Surrogate-model predictions for possibly hypothetical materials (not simulated directly)

## FePtAs$_{6}$ [C2/m, #12]
ML-r2SCAN meta-GGA results
E$_{form}$: -0.29 eV per atom

## Gd$_{3}$CuO$_{6}$ [P-1, #2]
ML-r2SCAN and HSE06 results
static k value: 16.3

## orthorhombic LiGaS$_{2}$
ML-HSE06 hybrid DFT results
high-frequency relative permittivity: 4.41

## monolayer BiOCl on Hf(0001)
ML-r2SCAN+rVV10 with HSE06 band edges results
remark: this method failed a lab check
barrier height Φ$_{Bn}$: 0.33 eV

## Ti2WO5 [C2/m], (110) surface
ML-r2SCAN meta-GGA results
surface energy per unit area: 1.05 J/m^2

## a-Ga$_{2}$O$_{3}$-Al$_{2}$O$_{3}$ (37 mol% Al$_{2}$O$_{3}$, balance Ga$_{2}$O$_{3}$)
ML-r2SCAN with HSE06's shift results
remark: a learned potential made the glass; this method failed a lab check
estimated Tauc gap energy E$_{T}$: 3.81 eV

## C$_{16}$H$_{17}$BrO$_{4}$ [P2$_{1}$, #4], interstitial Br (Br$_{\mathrm{i}}$)
ML-r2SCAN with HSE06 band edges results
remark: further charges may be stable
transition level ε(1+/0) measured from the VBM: 1.47 eV

## LaC$_{2}$ contact to GaSb(001)
ML-r2SCAN meta-GGA results
specific interfacial energy: -0.37 J/m^2

## Au(110)/ML PtTe$_{2}$ junction
ML-r2SCAN+rVV10 results
unrelaxed W$_{sep}$: 1.11 J/m^2

## KCuS [Pnma, #62], K vacancy hopping, ion charge: 1, path: the easiest
ML-r2SCAN on a learned potential's paths results
migration barrier E$_{m}$: 0.28 eV

## NiCuO$_{2}$ [Cmcm, #63], (010) facet, from the bulk band edges
ML-r2SCAN meta-GGA results
VBM depth below vacuum: 4.99 eV

## Zr$_{4}$GaN$_{2}$ [C222, #21]
ML-r2SCAN+rVV10 results
ω$_{p}$: 3.20 eV

## junction between PbSnO$_{3}$ and KNb$_{x}$Sb$_{1-x}$O$_{3}$ (x = 0.25), pseudomorphic on PrYO$_{3}$(001)
an ML model of a dielectric-dependent hybrid + spin-orbit coupling results
remark: this method failed a lab check
barrier height for electrons going from PbSnO$_{3}$ to KNb$_{0.25}$Sb$_{0.75}$O$_{3}$: -1.24 eV

## BaTiO3/LaScO3 on Ba0.5Ca0.5HfO3(001)
an ML model of a dielectric-dependent hybrid + spin-orbit coupling results
remark: this method failed a lab check
barrier height for electrons going from BaTiO$_{3}$ to LaScO$_{3}$: 2.73 eV

## Al$_{3}$Sc(111) on top of ZrO2-terminated cubic perovskite-structured BaZrO$_{3}$(001)
ML-r2SCAN+rVV10 results
remark: this method failed a lab check
ideal work of separation: 1.13 J/m^2

## amorphous SiO$_{2}$/HfO$_{2}$ interface modified by an oxide layer of 50 at.% In and 50 at.% Tl on a cation basis
ML-r2SCAN meta-GGA results
remark: a learned potential made the glass; this method failed a lab check; the HfO2 is largely crystalline
ΔV$_{th}$: -0.779 V

## ZrNbNi6 [Pmm2], Zr migration by the vacancy mechanism, path: the easiest
ML-r2SCAN on a learned potential's paths results
migration barrier E$_{m}$: 1.60 eV

## a-Si$_{0.56}$La$_{0.44}$O$_{1.27}$N$_{0.34}$
ML-r2SCAN with HSE06's shift results
remark: a learned potential made the glass; this method failed a lab check
estimated Tauc gap energy E$_{T}$: 4.76 eV

## KCa6V4O17 [C2/m]
ML-r2SCAN+U results
remark: without LO-TO splitting
highest phonon wavenumber at q = 0 (without LO–TO splitting): 949 1/cm

## amorphous La41Hf29Pb16Bi14 oxide
ML-r2SCAN with HSE06's shift results
remark: a learned potential made the glass; this method failed a lab check
estimated Tauc gap energy E$_{T}$: 3.42 eV

## Hf$_{2}$Mg$_{19}$ZnO$_{24}$ [P-42$_{1}$m, #113]
ML-r2SCAN meta-GGA results
rigidity modulus: 119 GPa

## Ag$_{6}$TaNbSe$_{8}$ [F-43m, #216], antisite Ag on the Ta sublattice (AgTa)
ML-HSE06 hybrid DFT results
remark: further charges may be stable
transition level ε(1+/0) measured from the VBM: 0.05 eV

## bilayer Ta2NiSe6
ML-r2SCAN+rVV10 results
remark: this method failed a lab check
W$_{sep}$: 0.336 J/m^2

## Co$_{8}$Si [R-3, #148], (11-20) facet
ML-r2SCAN meta-GGA results
surface energy per unit area: 2.44 J/m^2

## Nb$_{2}$O$_{5}$ [Pmmn, #59], W on the Nb site (WNb), growth conditions most conducive to defect formation
ML-r2SCAN+rVV10 with HSE06 band edges results
remark: further charges may be stable
energy of defect formation with the Fermi level at the gap centre: -1.24 eV

## Hf2InCuC6 [Fmmm]
ML-r2SCAN+rVV10 results
E$_{form}$: -0.14 eV per atom

## LaTmO$_{3}$ [C2/c, #15]
ML-r2SCAN meta-GGA results
effective mass of a hole (m*$_{h}$): 3.08 m_0

## amorphous Al44In35Sn21 oxide
ML-r2SCAN+rVV10 results
remark: a learned potential made the glass
formation energy per atom: -2.37 eV per atom

## SrNi(CO$_{3}$)$_{2}$ [R-3, #148]
ML-r2SCAN+U results
bulk elastic modulus: 97 GPa

## Be$_{2}$SiSnTe$_{3}$S$_{3}$ [P-1, #2]
ML-HSE06, on the structure from r2SCAN+rVV10 results
ion-clamped dielectric constant from the HSE06 hybrid functional: 7.20

## Zr$_{4}$InC$_{2}$S [P-6m2, #187]
ML-r2SCAN meta-GGA results
rigidity modulus: 101 GPa

## Sr$_{3}$SnN [Pm-3m, #221], (110) facet
ML-DFT (PBEsol) results
E$_{vac}$ − E$_{F}$: 2.22 eV